Rough figures, taken from calculations and perturbed at random

crystal & case & method & transition level above valence band (0/-1) [eV] \\
\hline
monoclinic HfO2 & Li(i)-Ti(Hf) associate & approximate HSE06 hybrid DFT & 4.58 \\